the Pb2AcBr2F5(01-11) surface (space group P321) was studied in ML-r²SCAN+rVV10, where its ionization energy equals 6.61 eV.
Within ML-r²SCAN+rVV10, a tetragonal NbP(001)/tetragonal CuInSe2(110) stack (remark: this method failed a lab check) is found to have an ideal work of separation of 2.54 J m⁻².
Within ML-r²SCAN+rVV10, a cubic NiAl(110)/orthorhombic SrSnO3(001) stack (remark: this method failed a lab check) is found to have an ideal work of separation of 2.16 J m⁻².
Within ML-r²SCAN+U and HSE06, MgOs2O6 (space group C2/m) is found to have a total (electronic + ionic) dielectric constant of 21.0.
Within ML-r2SCAN meta-GGA, Hf2InP (space group P63/mmc) is found to have an α_V/3 at room temperature of 8.5 10⁻⁶/K.
the interface of KNbO3 with Ba0.5Ca0.5Zr0.25Hf0.75O3 on PbSnO3(001) was studied in an ML model of a dielectric-dependent hybrid with spin–orbit coupling (remark: this method failed a lab check), where its conduction band offset (Ba0.5Ca0.5Zr0.25Hf0.75O3 relative to KNbO3) equals 2.55 eV.
Within ML-r²SCAN+rVV10, CsNaBeCl4 (space group P21/m) is found to have an effective hole mass of 2.23 mₑ.
Interstitial O in Al2SiO5 (space group C2) was studied in ML-r²SCAN with HSE06 band edges (remark: further charges may be stable), where its transition level ε(+/0) measured from the VBM equals 1.21 eV.
1L-ZrS3/Ca2N was studied in ML-r²SCAN+rVV10 with HSE06 band edges (remark: this method failed a lab check), where its E_c − E_F at the interface equals 0.19 eV.
Bi2Te2Se (space group R-3m) was studied in ML-r²SCAN+rVV10, where its direction-averaged phonon thermal conductivity of the isotopically pure crystal at room temperature from the Boltzmann transport equation with r2SCAN equals 2.00 W/(m K).
Within ML-r²SCAN+D3, a-Ga0.11Sb0.16S0.73 (remark: a learned potential made the glass) is found to have a predicted bandgap without tail states of 1.39 eV.
Within ML-r2SCAN meta-GGA, amorphous Si59B41 oxynitride with 37% N (remark: a learned potential made the glass) is found to have a static relative permittivity of 4.74.